Output of a DFT surrogate for known or invented materials (not first-principles results):

P4/mmm TiAl(101) on Fddd Sc2S3(001) by ML-r²SCAN+rVV10 with HSE06 band edges (remark: this method failed a lab check) => electron injection barrier 0.1 eV
SiHg4GeSe8 (#71) by ML-DFT-r2SCAN => electron effective mass 0.13 m₀
a-As–Sb–Se (22 at.% As, 39 at.% Sb and 39 at.% Se) by ML-r²SCAN+rVV10 (remark: a learned potential made the glass) => Young's modulus of elasticity 23 GPa
La3Y2Pd5F30 (#146) by ML-DFT-r2SCAN => ΔEf -2.9 eV/atom
a-Si–Se–S (43 at.% Si, 38 at.% Se and 19 at.% S) by ML-r²SCAN+rVV10 (remark: a learned potential made the glass) => material density 2.8 g/cm³
In0.5625Al0.4375As0.625P0.375/In0.9375Al0.0625P on InP(001) by ML-HSE06+SOC (remark: this method failed a lab check) => barrier height for electrons going from In0.5625Al0.4375As0.625P0.375 to In0.9375Al0.0625P -0.2 eV
Y8Hf3Pa3Sn3 (#6), (10-1) facet by ML-DFT-r2SCAN => vacuum work function 3.2 eV
SrCa3Pd (#38) by ML-DFT-PBEsol => bulk resistivity at room temperature 23 μΩ-cm
CoPd2Cu (#166), (10-17) facet by ML-DFT-r2SCAN => vacuum work function 4.8 eV
bilayer VF4 by ML-r²SCAN+rVV10 (remark: this method failed a lab check) => ideal work of separation 0.27 J m-2
amorphous As46Y36Ti9Ta9 oxide by an ML model of a learned potential => mass density ρm 4.7 g/cm³
WRuFe (#63), (001) facet by ML-DFT-r2SCAN => E_surf 2.6 J m-2